tetragonal BeCdGe₂As₄ [#82], arsenic-on-germanium antisite; ML-DD-RSH-CAM (remark: further charges may be stable); transition level above valence band (0/-1) 1.11 eV